compound & method & remark & density [g/cc] \\
\hline
amorphous Si68Mg32 oxynitride with 23% N & ML-r2SCAN+rVV10 & a learned potential made the glass & 2.73 \\
SiO2–P2O5–CaO glass (57.5 mol% SiO2, 14.9 mol% P2O5, 27.6 mol% CaO) & ML-r2SCAN+rVV10 & a learned potential made the glass & 2.56 \\
La0.4Zr0.36Al0.24O1.08N0.4 glass & ML-r2SCAN+rVV10 & a learned potential made the glass & 5.39 \\
WO3–Ta2O5–HfO2 glass (63 mol% WO3, 21.2 mol% Ta2O5, 15.8 mol% HfO2) & ML-r2SCAN+rVV10 & a learned potential made the glass & 6.28 \\
amorphous Al66Ti34 oxynitride with 9% N & ML-r2SCAN+rVV10 & a learned potential made the glass & 3.49 \\
amorphous Ba52Ta48 oxide & ML-r2SCAN+rVV10 & a learned potential made the glass & 6.50 \\
amorphous Hf78Ta19Fe3 oxide & ML-r2SCAN+rVV10 & a learned potential made the glass & 9.14 \\
SiO2-HfO2 glass (molar ratio 58:42) & ML-r2SCAN+rVV10 & a learned potential made the glass & 4.92 \\
Al2O3–HfO2–La2O3 glass (30.1 mol% Al2O3, 52.9 mol% HfO2, 16.9 mol% La2O3) & ML-r2SCAN+rVV10 & a learned potential made the glass & 6.45 \\
Te75In16Ge9 glass & ML-r2SCAN+rVV10 & a learned potential made the glass & 5.68 \\
amorphous Ti74Ge26 oxide & ML-r2SCAN+rVV10 & a learned potential made the glass & 3.95 \\
Se69In31 glass & ML-r2SCAN+rVV10 & a learned potential made the glass & 5.29 \\
SiO2–La2O3–CaO glass (74.2 mol% SiO2, 12.4 mol% La2O3, 13.5 mol% CaO) & ML-r2SCAN+rVV10 & a learned potential made the glass & 3.48 \\
HfO2–Ta2O5 glass (69.3 mol% HfO2, 30.7 mol% Ta2O5) & ML-r2SCAN+rVV10 & a learned potential made the glass & 8.65 \\
Ta2O5–SiO2–Ga2O3 glass (47 mol% Ta2O5, 50.7 mol% SiO2, 2.2 mol% Ga2O3) & ML-r2SCAN+rVV10 & a learned potential made the glass & 5.65 \\
Mg33Cu26P24Al17 glass & ML-r2SCAN & a learned potential made the glass & 3.55 \\
amorphous Sn79Ge21 oxide & ML-r2SCAN+rVV10 & a learned potential made the glass & 6.12 \\
Si0.71Al0.29O0.24N1.08 glass & ML-r2SCAN+rVV10 & a learned potential made the glass & 3.02 \\
amorphous Ca63Si37 oxide & ML-r2SCAN+rVV10 & a learned potential made the glass & 2.90 \\
As43Ge30Bi27 glass & ML-r2SCAN+rVV10 & a learned potential made the glass & 6.22 \\
amorphous Sn36As35Sr16Ga13 oxide & ML-r2SCAN+rVV10 & a learned potential made the glass & 5.23 \\
amorphous Si8Te83Se9 & ML-r2SCAN+rVV10 & a learned potential made the glass & 5.32 \\
Si0.4Al0.39Hf0.21O1.14N0.44 glass & ML-r2SCAN+rVV10 & a learned potential made the glass & 4.53 \\
HfO2–Y2O3–In2O3 glass (75.8 mol% HfO2, 21.1 mol% Y2O3, 3.1 mol% In2O3) & ML-r2SCAN+rVV10 & a learned potential made the glass & 7.96 \\